# Machine-learning estimates for real and hypothetical materials

At the ML-HSE06 + SOC level, the interface of Hg0.625Zn0.375S0.8125Te0.1875 with Zn0.0625Cd0.5Mg0.4375S0.625Se0.375, pseudomorphic on InP(001) (remark: this method failed a lab check) shows a hole barrier from Hg0.625Zn0.375S0.8125Te0.1875 into Zn0.0625Cd0.5Mg0.4375S0.625Se0.375 of 0.83 eV.
At the ML-HSE06 + SOC level, the interface of AlxGa1−xSb (x = 0.3125) with InAs1−xSbx (x = 0.125), pseudomorphic on InP(001) (remark: this method failed a lab check) shows a hole barrier from Al0.3125Ga0.6875Sb into InAs0.875Sb0.125 of 0.40 eV.